Rough figures, taken from calculations and perturbed at random.

At the approximate HSE06 level, the E_b for neutral defects (positive means attraction) for a N–Li defect pair (N_O–Li_Ga) in beta-Ga2O3 is 2.3 eV.
For a vacancy–vacancy defect pair (V_As–V_Al) in zinc blende AlAs (F-43m) (remark: v_Al can rearrange into a lower defect), the E_b for neutral defects (positive means attraction) expected from approximate HSE06 is 3.1 eV.
Property: E_b for neutral defects (positive means attraction); system: Cl on S's site next to Re on W's site in 2H-WS2 (P63/mmc) (remark: the donor level of Re_W is probably too deep); approximate HSE06 value: about 0.60 eV.
Entry for a Mg–B defect pair (Mg_Si–B_Si) in quartz (O2Si) (P3_221) (remark: the host may rearrange around Mg_Si(0)): approximate HSE06 E_b for neutral defects (positive means attraction) = 3.2 eV.
The value we adopt for the approximate HSE06 E_b for neutral defects (positive means attraction) of an O–vacancy defect pair (O_i–V_Si) in zinc blende Si0.5Ge0.5 (ordered alloy) (remark: v_Si–O_i(0) can rearrange into a lower defect) is 0.67 eV.
The predicted E_b for neutral defects (positive means attraction) for a H–S defect pair (H_i–S_C) in cubic C (Fd-3m), using approximate HSE06, is about 2.8 eV.
With exchange and correlation described by approximate HSE06, the E_b for neutral defects (positive means attraction) for a H–Mg defect pair (H_i–Mg_Zr) in m-O2Zr is about 3.72 eV.
For the E_b for neutral defects (positive means attraction) for a Si–O defect pair (Si_As–O_As) in zinc blende AsGa, the approximate HSE06 value is about 1.27 eV.
What does approximate HSE06 give for the E_b for neutral defects (positive means attraction) of an Y–Ta defect pair (Y_Zr–Ta_Hf) in monoclinic ordered Hf0.5Zr0.5O2 (Pc, ordered alloy)? 4.01 eV.
Approximate HSE06 predicts the E_b for neutral defects (positive means attraction) for a Cl–Ca defect pair (Cl_O–Ca_Ga) in monoclinic Ga2O3 to be about 4.4 eV.
Density functional theory with approximate HSE06 puts the E_b for neutral defects (positive means attraction) for O on N's site next to interstitial H in Si2N2O (Cmc21) at about 4.01 eV.
